Provenance: each value below was estimated by a machine-learned model emulating the named method, and none was calculated or measured. Some random noise has been added.

With exchange and correlation described by ML-predicted r2SCAN, the work of separation after relaxation for thallium(0001)/B-ended tantalum diboride (0001) (aluminium diboride structure) with 1.3e15 F atoms per square centimetre between film and substrate (remark: not checked against measurements) is 0.1 J/m².
Q: What is the ML-predicted r2SCAN interfacial work of separation for O-ended PdCoO<sub>2</sub>(0001) (delafossite structure) coated with rhodium(111), with 8.3e14 atoms/cm² of S at the boundary (remark: not checked against measurements)? A: about 0.42 J/m².
The ML-predicted r2SCAN+rVV10 functional places the relaxed work of separation for the cobalt(0001)-on-ceria(111) (fluorite structure) interface carrying C at 11.8 atoms per nm² (remark: this method failed a lab check: a work of adhesion's change between two substrates) at 0.8 J/m².
The ML-predicted r2SCAN number for the relaxed separation energy per unit area of Cu<sub>3</sub>Au(111) on dinickel silicide (101) (Co2Si structure) with 12.7 atoms/nm² of B trapped beneath the film (remark: not checked against measurements) is about 1.9 J/m².
For a system consisting of rhodium(111)/zinc oxide (10-10) (wurtzite structure) with 5.0e14 atoms/cm² of C between film and substrate (remark: not checked against measurements), the ML-predicted r2SCAN impurity-modified work of separation is 1.0 J/m².
For a system consisting of the strontium(111)/N-ended ditantalum nitride (-12-11) (ε-Fe2N structure) interface with a sheet density of 1.2e15 N atoms per cm² (remark: not checked against measurements), the ML-predicted r2SCAN separation energy per unit area (after relaxation, impurity kept on the side that minimizes the energy) is 2.17 J/m².
The predicted relaxed separation work for chromium(110) on potassium chloride (110) (rock salt structure) with B impurities at 5.5e14 cm⁻² between them (remark: not checked against measurements), using ML-predicted r2SCAN, is about 0.3 J/m².
ML-predicted r2SCAN+rVV10 | a layer of strontium(111) on a substrate of Al-ended Ti<sub>2</sub>AlC(0001) (211 MAX structure) with 1.2e15 atoms/cm² of P sandwiched between them (remark: this method has passed no lab check, and failed one on pairs that react) | interfacial work of separation | 1.7 J/m²
Based on ML-predicted r2SCAN+rVV10, the relaxed separation work (lower of the values for leaving the impurity on the film or on the substrate) for chromium(110) on yttrium monosilicide (111) (CrB structure) with O at 0.56 monolayer coverage trapped beneath the film (remark: this method has passed no lab check, and failed one on pairs that react) is estimated at 2.0 J/m².
The entry for ruthenium aluminide (110) bonded to lanthanum aluminate (10-14) (rhombohedral perovskite structure) with H impurities at 1.1e15 cm⁻² in between (remark: this method failed a lab check: a work of adhesion's change between two substrates) records the ML-predicted r2SCAN+rVV10 relaxed adhesion energy (work per area to split the interface, minimized over which surface keeps the impurity) as about 1.54 J/m².
ML-predicted r2SCAN impurity-modified work of separation for titanium nitride (001) deposited over 7.7 S atoms per square nanometre on tantalum nitride (11-20) (ε-TaN structure) (remark: not checked against measurements): 0.06 J/m².
Q: What is the ML-predicted r2SCAN interfacial work of separation (both surfaces relaxed, impurity retained by the one that binds it more strongly) for an interface holding an amount of C equivalent to 1/2 ML between rhodium(111) and lanthanum aluminate (10-10) (rhombohedral perovskite structure) (remark: not checked against measurements)? A: 0.5 J/m².
